Rough figures, taken from calculations and perturbed at random

With approximate HSE06, we obtain for a nearest-neighbor pair of an O interstitial and Ge in place of one Al atom in α-Al2O3 (R-3c) a +2/+1 thermodynamic level below the CBM of 7.34 eV.
With approximate HSE06, we obtain for a nitrogen atom at an interstitial site beside tantalum at a hafnium site in monoclinic HfO2 (remark: Ta_Hf–N_i can rearrange into a lower defect) a CBM-referenced depth of ε(+4/+3) of 4.23 eV.
With approximate HSE06, we obtain for F on the O sublattice with one Nb atom in place of a host Zr atom as its nearest neighbour in monoclinic ZrO2 a depth of the +2/+1 level below the CBM of 2.21 eV.
Calculations on Y at an Al site beside Ca at an Al site in wurtzite AlN with approximate HSE06 yield a 0/-1 level below the conduction band minimum of 4.96 eV.